Estimated by a model fitted to DFT

Calculations on a complex of Sb substituting for Mo and Zn substituting for Mo in 2H-MoS2 with surrogate hybrid DFT (HSE06) yield a binding energy (positive if they attract) (Sb_Mo(-1) + Zn_Mo(0) → Sb_Mo–Zn_Mo(-1)) of 0.27 eV.
With ML-predicted hybrid DFT (HSE06), we obtain for a complex of Zn substituting for Al and a Mn interstitial in alpha-Al2O3 a binding energy (positive if they attract) (Zn_Al(0) + Mn_i(+4) → Zn_Al–Mn_i(+4)) of 1.11 eV.
With surrogate hybrid DFT (HSE06), we obtain for a complex of B substituting for In and N substituting for P in zinc-blende InP in #216 a binding energy (positive if they attract) (Fermi level at the conduction band's bottom) of -0.3 eV.
With surrogate hybrid DFT (HSE06), we obtain for a complex of In substituting for Sn and a Na interstitial in romarchite (SnO) a binding energy (positive if they attract) (In_Sn(-1) + Na_i(+1) → In_Sn–Na_i(0)) of 0.31 eV.
Calculations on a complex of Zn substituting for Ga and a F interstitial in zinc-blende GaAs with ML-hybrid DFT (HSE06) yield a binding energy (positive if they attract) (Zn_Ga(-1) + F_i(+1) → Zn_Ga–F_i(0)) of 0.43 eV.
Calculations on a complex of La substituting for Zr and Nb substituting for Zr in zircon-type ZrSiO4 with ML-estimated hybrid DFT (HSE06) yield a binding energy (positive if they attract) (La_Zr(-1) + Nb_Zr(0) → La_Zr–Nb_Zr(-1)) of 0.09 eV.
Calculations on a complex of F substituting for O and a K interstitial in hafnon (HfSiO4) with ML-estimated hybrid DFT (HSE06) yield a binding energy (positive if they attract) (Fermi level at the valence band's top) of -0.25 eV.
Calculations on Zn on C's site next to interstitial Fe in 4H-SiC in P63mc with ML-estimated hybrid DFT (HSE06) yield a binding energy (positive if they attract) (Zn_C(-2) + Fe_i(+1) → Zn_C–Fe_i(-1)) of 1.67 eV.